A fitted model's guesses for materials that may not exist

When Mg2CuRh5B2 (space group P4/mbm) is calculated with ML-r2SCAN, the spectral extent of optical hyperbolicity is 0.000 eV.
When Ca3Zn2In4 (space group C2/m) is calculated with ML-r2SCAN, the universal elastic anisotropy (A_U) is 0.37.
We ran ML-r2SCAN on trigonal PtRuGaAl (space group P-3m1) and found that its C12 is 164 GPa.
We ran ML-r2SCAN on hexagonal HfAuZn4 (space group P6/mmm) and found that its smallest principal Drude plasma energy ħω_p is 4.99 eV.
We ran ML-r²SCAN with HSE06 band edges on a H(i) center in monoclinic Ti2Ir2BiAs (space group Pm) (in the growth that favours it most) (remark: further charges may be stable) and found that its defect formation energy ΔH_D,q (q = -1, E_F = E_V) is 2.89 eV.
We ran ML-r2SCAN on orthorhombic Mg3Pt2Cu (space group Cmmm) and found that its ratio of absorption cross-section to particle volume for a small sphere suspended in water at wavelengths of 700 to 1350 nm is 2.71 μm²/μm³.
When tetragonal Zr2Co4Si3Ge (space group I4/mmm) is calculated with ML-r2SCAN, the C33 is 320 GPa.
When Ag2Ca2Te3O12 (space group P21/c) is calculated with ML-r2SCAN, the energy separation to the next conduction band is 0.73 eV.
We ran ML-r2SCAN on orthorhombic CdV7F16 (space group Immm) and found that its formation enthalpy with spin-orbit coupling is -2.94 eV per atom.
When orthorhombic Mg8Zn7Pd (space group Cmcm) is calculated with ML-r2SCAN, the imaginary part of the interband dielectric function at 0.5 eV is 146.
When In2Y (space group Fmmm) is calculated with ML-r2SCAN, the ratio of absorption cross-section to particle volume for a small sphere suspended in water at wavelengths of 700 to 1350 nm is 4.47 μm²/μm³.
We ran ML-r2SCAN on triclinic HfZr9Nb7Mo7N39 (space group P-1) and found that its estimated E_g^dir is 1.26 eV.
When trigonal GaGeSbSe (space group P3m1) (at 300 K) is calculated with ML-r²SCAN+rVV10, the lattice contribution to the thermal diffusivity is 6.6 mm²/s.
We ran ML-r²SCAN+rVV10 on amorphous 87ZrO2–8SiO2–5PbO (mol%) (remark: a learned potential made the glass) and found that its average number of nearest neighbors per cation is 6.29.
We ran ML-r²SCAN with HSE06 band edges on a S(P) center in tetragonal ZnP2 (zinc diphosphide) (space group P43212) (remark: further charges may be stable) and found that its donor ionization energy (+/0) is 0.62 eV.
We ran ML-r2SCAN on tetragonal La2RuIr3Ga4 (space group P-4m2) and found that its spectral extent of optical hyperbolicity is 0.000 eV.
When monoclinic CuAlO(VO4) (space group P21/c) is calculated with ML-r²SCAN and HSE06, the ionic permittivity is 4.47.
We ran ML-r²SCAN+SOC on Cs2MgAt4 (space group P21/c) and found that its r2SCAN band gap with spin-orbit coupling is 2.64 eV.
When monoclinic Sb6As2PSe3 (space group C2/m) is calculated with ML-r²SCAN+rVV10, the C12 is 28 GPa.
We ran ML-r2SCAN on hexagonal NbZn10Ni2Ge4Pd2Pt2 (space group P-6m2) and found that its density ρ is 9.3 g/cc.
We ran ML-r2SCAN on tetragonal Ti5B2Sb (space group I4/mcm) and found that its cohesive energy E_c including the spin-orbit interaction is 5.39 eV per atom.
When a Va(H) center in trigonal EuMg2OsH8 (space group P-3m1) is calculated with ML-HSE06 (remark: further charges may be stable), the (0/-) thermodynamic transition level below the conduction band edge is 0.35 eV.
We ran ML-r2SCAN on tetragonal SrLaLu2Co2P4 (space group I-4m2) and found that its C11 is 187 GPa.
When Pna21 ZnGeN2(010) on P42/mnm SnO2(110) is calculated with ML-r²SCAN+rVV10 with HSE06 band edges, the conduction band step from SnO2 to ZnGeN2 is 1.86 eV.
When Mg on Y's site in YSc2In3Se6 (space group C2/m) (in the growth that favours it most) is calculated with ML-r²SCAN+rVV10 with HSE06 band edges (remark: further charges may be stable), the defect formation energy ΔH_D,q (q = +1, E_F = E_V) is 1.14 eV.
We ran ML-r2SCAN on tetragonal Ca2PdIn8 (space group P4/mmm) and found that its universal elastic anisotropy (A_U) is 0.078.
We ran ML-r²SCAN with HSE06 band edges on interstitial O in RaAs2O6 (space group C2/c) (in the growth that favours it most) (remark: further charges may be stable) and found that its defect formation energy ΔH_D,q (q = +1, E_F = E_V) is 1.80 eV.
When tetragonal AgMnF6 (space group I4/mmm) is calculated with ML-r²SCAN+U, the C11 is 128 GPa.
When tetragonal Zr2IrH2 (space group I4/mmm) is calculated with ML-r2SCAN, the imaginary part of the interband dielectric function at 1 eV is 26.6.
When Ca2Cu2SbSi (space group P-6m2) is calculated with ML-r2SCAN, the ν is 0.253.
When hexagonal Mg3Ir2PdSn3 (space group P-62m) is calculated with ML-r2SCAN, the imaginary part of the interband dielectric function at 2 eV is 14.4.
We ran ML-r2SCAN on LuRuB3 (space group I4mm) and found that its RMS Fermi velocity is 4.69 ×10⁵ m/s.